Surrogate-model predictions

With ML-estimated r2SCAN+rVV10, we obtain for a KBr(110) (Fm-3m)/OsAl2(001) (I4/mmm) junction a work of separation of 0.4 J/m². With ML-estimated r2SCAN+rVV10, we obtain for a Pt2Ge3(100) (Pnma)/Ba2ZrO4(110) (I4/mmm) junction (remark: this method failed a lab check: work of separation) a work of separation of 1.2 J/m². With ML-estimated r2SCAN+rVV10, we obtain for Fd-3m HfMo2(110) on Im-3m Na(110) a work of separation of 1.4 J/m². Calculations on Fm-3m Al(100) on R-3m KErS2(0001) with ML-estimated r2SCAN+rVV10 (remark: this method failed a lab check: work of separation) yield a work of separation of 0.3 J/m². Calculations on a Cu3Sn(100) (Pmmn)/MgAu(100) (Pm-3m) junction with ML-estimated r2SCAN+rVV10 yield a work of separation of 2 J/m². Calculations on Pm-3m YPt3(100) on Cmcm HfGe2(010) with ML-estimated r2SCAN+rVV10 yield a work of separation of 4.1 J/m². Calculations on an Ag2SO4(001) (Fddd)/FeAs2(010) (Pnnm) junction with ML-estimated r2SCAN+rVV10 yield a work of separation of 1.3 J/m². With ML-estimated r2SCAN+rVV10, we obtain for Sn(100) deposited on ZrSi(111) (FeB structure) (remark: this method has passed no lab check, and failed one on pairs that react) a work of separation of 1.6 J/m². With ML-estimated r2SCAN+rVV10, we obtain for Pm-3m VRh3(110) on I4/mmm Y2BiO2(001) a work of separation of 3 J/m². With ML-estimated r2SCAN+rVV10, we obtain for a SrAg5(0001) (P6/mmm)/Sr2Nb2O7(010) (Cmc21) junction (remark: this method failed a lab check: work of separation) a work of separation of 0.8 J/m². With ML-estimated r2SCAN+rVV10, we obtain for a Pd3B(001) (Pnma)/YTaO4(001) (P2/c) junction (remark: this method failed a lab check: work of separation) a work of separation of 1.1 J/m². With ML-estimated r2SCAN+rVV10, we obtain for Fm-3m PbS(111) on P63mc ZnS(0001)A a work of separation of 0.4 J/m². With ML-estimated r2SCAN+rVV10, we obtain for Pm-3m NiAl(110) on P-3m1 TiTe2(0001) a work of separation of 0.8 J/m². Calculations on P213 RhSi(110) on Im-3m Cr(110) with ML-estimated r2SCAN+rVV10 yield a work of separation of 3.7 J/m². With ML-estimated r2SCAN+rVV10, we obtain for an YSi2(10-11) (P6/mmm)/NaCl(100) (Fm-3m) junction (remark: this method failed a lab check: work of separation) a work of separation of 0.4 J/m². Calculations on an Y2C(0001) (R-3m)/BaWO4(101) (I41/a) junction with ML-estimated r2SCAN+rVV10 (remark: this method failed a lab check: work of separation) yield a work of separation of 0.9 J/m². Calculations on a Co2Al9(001) (P21/c)/CdSe(100) (F-43m) junction with ML-estimated r2SCAN+rVV10 (remark: this method failed a lab check: work of separation) yield a work of separation of 1.6 J/m². With ML-estimated r2SCAN+rVV10, we obtain for a BaZnOS(010) (Cmcm)/AgLaOS(001) (P4/nmm) junction a work of separation of 0.6 J/m². Calculations on a NbSb2(001) (C2/m)/ScAl3N4(010) (Cm) [wurtzite (11-20)] junction with ML-estimated r2SCAN+rVV10 (remark: this method failed a lab check: work of separation) yield a work of separation of 1.6 J/m². Calculations on a CoPt(100) (P4/mmm)/Mo5Ge3(101) (I4/mcm) junction with ML-estimated r2SCAN+rVV10 yield a work of separation of 4.1 J/m². With ML-estimated r2SCAN+rVV10, we obtain for a NbAs(101) (I41md)/AuZn(111) (Pm-3m) junction a work of separation of 2 J/m². With ML-estimated r2SCAN+rVV10, we obtain for an YGe(001) (Cmcm)/YAg(111) (Pm-3m) junction a work of separation of 1.8 J/m². Calculations on an YAg(110) (Pm-3m)/CdAs2O6(10-10) (P-31m) junction with ML-estimated r2SCAN+rVV10 (remark: this method failed a lab check: work of separation) yield a work of separation of 4.3 J/m². Calculations on an AuZn(111) (Pm-3m)/Nb(110) (Im-3m) junction with ML-estimated r2SCAN+rVV10 yield a work of separation of 3.4 J/m².